Predictions of a model fitted to DFT for known or invented materials (not calculations).

| Crystal | Space group | Case | Method | min(ET − EV, EC − ET) for the deepest defect level [eV] |
|---|---|---|---|---|
| rhombohedral N3O3F3 | R-3 | B incorporated on the N sublattice | ML-r2SCAN+rVV10, against HSE06's band edges | 1.85 |
| Ag2CdSnSeS3 | Cm | Au on Ag's site | ML-r2SCAN+rVV10, against HSE06's band edges | 0.254 |
| cubic aluminum nitride (AlN) | F-43m | Ta incorporated on the Al sublattice | ML-r2SCAN, against HSE06's band edges | 1.22 |
| tetragonal ordered Cd0.5Zn0.5S | P-4m2 | P incorporated on the S sublattice | ML-r2SCAN, against HSE06's band edges | 1.00 |